Sc₂Ag₈Bi₁₄Se₃S₂₁F₈ (P-1) was studied in ML-r2SCAN and r2SCAN+rVV10, where its electronic polarisability equals 85 Å³ per formula unit. BaSn(TaO4)2 (P2/m) was studied in ML-HSE, where its electronic polarisability equals 19.3 Å³ per formula unit. Within ML-HSE, Zn2NBr (Pna21) is found to have an electronic polarisability of 9.5 Å³ per formula unit. BaCaO₂ (barium calcium oxide) (I4₁/amd) was studied in ML-HSE, where its electronic polarisability equals 7.9 Å³ per formula unit. Pb₁₆PdZr₁₂Ti₃O₄₈ (P1) was studied in ML-HSE, where its electronic polarisability equals 73 Å³ per formula unit. Within ML-r²SCAN, ErMoO₄Cl (P-1) is found to have an electronic polarisability of 12.8 Å³ per formula unit. Na₂P₂S₆ (Immm) was studied in ML-r2SCAN and r2SCAN+rVV10, where its electronic polarisability equals 19.6 Å³ per formula unit. Ba11As4Se5 (C2) was studied in ML-r²SCAN, where its electronic polarisability equals 85 Å³ per formula unit. KHf(CO₃)(OH)₂ (Cmcm) was studied in ML-r²SCAN, where its electronic polarisability equals 11.7 Å³ per formula unit. InCrO₄F (C2/m) was studied in ML-HSE, where its electronic polarisability equals 10.5 Å³ per formula unit. LiAg₃Zr₂O₆ (lithium silver zirconium oxide) (C2/m) was studied in ML-HSE, where its electronic polarisability equals 22.4 Å³ per formula unit. Na₁₄Ho₁₃F₅₃ (sodium holmium fluoride) (P1) was studied in ML-r²SCAN, where its electronic polarisability equals 48.7 Å³ per formula unit.